# Machine-learning estimates

Calculations on yttrium on the phosphorus site in cubic Y₂₇PN₂₆ (Fm3̄m) (growth conditions most conducive to defect formation) with ML-r2SCAN with HSE06 band edges (remark: further charges may be stable) yield an energy of defect formation with the Fermi level at the gap centre of 1.79 eV.
Calculations on monoclinic Ag₂ScRuO₅ (P2/c) with ML-r2SCAN (remark: without LO-TO splitting) yield an ω_max(Γ) of 697 cm-1.
With ML-r2SCAN, we obtain for Y2Pd4MnGe3 (P-4m2) a bulk modulus of 121 GPa.
Calculations on I4/mmm Pa(110) on P21/m TiS3(001) with ML-r2SCAN+rVV10 (remark: this method failed a lab check) yield an interfacial work of separation of 3.32 J/m².
With ML-r2SCAN, we obtain for tetragonal La₂Pt₃AuIn₄ (P4̄m2) a modulus of rigidity of 16.6 GPa.
Calculations on interstitial Pt in PdPt4S5 (P42/m) with ML-HSE06 (remark: further charges may be stable) yield a transition level ε(+/0) measured from the VBM of 1.02 eV.
With ML-r2SCAN+rVV10 with HSE06 band edges, we obtain for BiOI(001) with a SrO₂(001) overlayer a band offset VBM(SrO₂) − VBM(BiOI) of 0.89 eV.
With ML-r2SCAN+U, we obtain for triclinic Sr₂Ni(SO₃)₃(1 0 1̄) surface (P1̄) (from the bulk band edges) an IP of 6.15 eV.
Calculations on a dilute solid solution of chromium in cubic tungsten (W) (Im3̄m) with ML-r2SCAN yield a solution energy relative to the elemental solute of 0.36 eV.
Calculations on hexagonal PtBa₂S₄ (P6₃/mcm) with ML-r2SCAN+U yield an electron effective mass of 0.62 m_e.
Calculations on monoclinic C₁₀H₂₂N₄Se₂ (P2₁/c) with ML-r2SCAN+rVV10 yield an electron effective mass of 3.3 m_e.
With ML-r2SCAN, we obtain for hexagonal Ca₃FeAl₉Si₅(101̄0) surface (P6̄2m) an E_vac − EF of 3.55 eV.
Calculations on the Zn(0001)–1L-HfSe₂ interface with ML-r2SCAN+rVV10 yield an unrelaxed interfacial cleavage energy of 0.49 J/m².
Calculations on trigonal LaGa₂F₉(022̄1) surface (P3̄m1) (from the bulk band edges) with ML-HSE06 yield an IP of 11.67 eV.
Calculations on orthorhombic C₇H₃NO₄Zn (Pna2₁) with ML-r2SCAN+rVV10 yield an estimated band gap Eg of 3.53 eV.
Calculations on amorphous Ti48Nb44Zr8 oxide with ML-r2SCAN+rVV10 (remark: a learned potential made the glass) yield an energy of formation of -3.11 eV per atom.